Surrogate-model predictions

| Compound | Theory | Remark | Result |
|---|---|---|---|
| Fm-3m Ag(100) on Pm-3m Cu3Au(100) | ML-r2SCAN+rVV10 | - | work of separation per unit area 2.75 J/m² |
| Ti$_3$InN(110)/Co$_2$FeAl(110) | ML-r2SCAN+rVV10 | - | work of separation per unit area 4.59 J/m² |
| W$_5$Si$_3$(101)/Ir(111) | ML-r2SCAN+rVV10 | - | work of separation per unit area 5.28 J/m² |
| Cmcm Pd3Te2(010) on Pm-3m TiIr3(100) | ML-r2SCAN+rVV10 | - | work of separation per unit area 3.54 J/m² |
| CaO$_2$H$_2$(0001)/Ba$_4$As$_2$O(101) | ML-r2SCAN+rVV10 | - | work of separation per unit area 0.55 J/m² |
| CaPtF$_6$(01$\bar{1}$2)/B$_6$P(0001) | ML-r2SCAN+rVV10 | - | work of separation per unit area 1.55 J/m² |
| P42/mnm RuO2(110) on Fm-3m YH2(111) | ML-r2SCAN+rVV10 | - | work of separation per unit area 4.27 J/m² |
| I-42d MgSiAs2(101) on P-3m1 Ba3MgNb2O9(01-11) | ML-r2SCAN+rVV10 | - | work of separation per unit area 1 J/m² |
| Pbcn W2C(010) on Pm-3m YAg(110) | ML-r2SCAN+rVV10 | - | work of separation per unit area 3.88 J/m² |
| ilmenite-type CaSnO$_3$(10$\bar{1}$4)/BaO(100) | ML-r2SCAN+rVV10 | - | work of separation per unit area 0.85 J/m² |
| NbGa$_3$(101)/Sc$_3$InN(110) | ML-r2SCAN+rVV10 | - | work of separation per unit area 2.68 J/m² |
| HfTe$_3$(001)/PbTe(100) | ML-r2SCAN+rVV10 | this method failed a lab check: work of separation | work of separation per unit area 0.37 J/m² |
| P6/mmm YSi2(10-11) on Cmc21 ZrGeTe4(010) | ML-r2SCAN+rVV10 | this method failed a lab check: work of separation | work of separation per unit area 0.53 J/m² |
| AlB$_2$(0001)/BiTaO$_4$(100) | ML-r2SCAN+rVV10 | this method failed a lab check: work of separation | work of separation per unit area 1.83 J/m² |
| GaS(0001)/ThO$_2$(111) | ML-r2SCAN+rVV10 | - | work of separation per unit area 0.38 J/m² |
| Os(0001) on a SrMoO$_4$(112) substrate | ML-r2SCAN+rVV10 | this method failed a lab check: a work of adhesion's change between two substrates | interface separation energy 0.9 J/m² |
| P63/mmc Ti3SiC2(10-12) on P6/mmm AlB2(10-12) | ML-r2SCAN+rVV10 | - | work of separation per unit area 3.49 J/m² |
| hexagonal Co(10$\bar{1}$0)/ScCl$_3$(0001) | ML-r2SCAN+rVV10 | this method failed a lab check: work of separation | work of separation per unit area 0.45 J/m² |
| AgInSe$_2$(101)/cubic GaN(110) | ML-r2SCAN+rVV10 | - | work of separation per unit area 0.85 J/m² |
| HfGe$_2$(001)/ScSb(100) | ML-r2SCAN+rVV10 | - | work of separation per unit area 1.23 J/m² |
| LaPd$_3$(110)/FeAs$_2$(101) | ML-r2SCAN+rVV10 | this method failed a lab check: work of separation | work of separation per unit area 2.5 J/m² |
| SrMg(110)/YFeO$_3$(100) | ML-r2SCAN+rVV10 | this method failed a lab check: work of separation | work of separation per unit area 1.97 J/m² |
| Fm-3m Ag(100) on Pm-3m KZnF3(110) | ML-r2SCAN+rVV10 | this method failed a lab check: work of separation | work of separation per unit area 0.51 J/m² |
| ilmenite-type CaSnO$_3$(01$\bar{1}$2)/CaF$_2$(110) | ML-r2SCAN+rVV10 | - | work of separation per unit area 1.08 J/m² |
| NbAu$_2$(10$\bar{1}$0)/Nb(110) | ML-r2SCAN+rVV10 | - | work of separation per unit area 4.79 J/m² |
| TaO$_2$(100)/LiNbO$_2$(0001) | ML-r2SCAN+rVV10 | this method failed a lab check: work of separation | work of separation per unit area 1.15 J/m² |
| P63/mmc Ti(10-11) on P-1 HfZrO4(110) [baddeleyite (110)] | ML-r2SCAN+rVV10 | this method failed a lab check: work of separation | work of separation per unit area 2.7 J/m² |
| P6/mmm MgB2(10-11) on Immm CsS(010) | ML-r2SCAN+rVV10 | this method failed a lab check: work of separation | work of separation per unit area 0.89 J/m² |
| Al(001) on a Sc-terminated ScB$_2$(11$\bar{2}$1) substrate | ML-r2SCAN+rVV10 | this method has passed no lab check, and failed one on pairs that react | interface separation energy 2.09 J/m² |
| Ir$_4$Si$_5$(100)/SnF$_3$(111) | ML-r2SCAN+rVV10 | this method failed a lab check: work of separation | work of separation per unit area 1.2 J/m² |
| SrNbO$_3$(100)/ZnGa$_2$O$_4$(110) | ML-r2SCAN+rVV10 | this method failed a lab check: work of separation | work of separation per unit area 2.5 J/m² |
| Zr$_3$Te(110)/SrRuO$_3$(010) | ML-r2SCAN+rVV10 | - | work of separation per unit area 5.64 J/m² |